Output of a DFT surrogate for known or invented materials (not simulated directly).

Calculations on Ra2SbFeO6 (Fm-3m) with ML-r²SCAN yield a hole eff. mass of 1.49 m₀.
Calculations on CdGeNP (I212121) with ML-r²SCAN yield a mean κ_lat at 300 K with no phonon–isotope scattering (r2SCAN phonon BTE) of 13.9 W/m·K.
Calculations on Se at infinite dilution in face-centered cubic Mg with ML-r²SCAN yield a heat of solution with respect to the pure elemental solute of -0.84 eV.
Calculations on Pt2Fe5 (P-6) with ML-r2SCAN, quasi-harmonic to first order yield a mean linear thermal expansion coefficient at 300 K from r2SCAN of 11.5 ppm/K.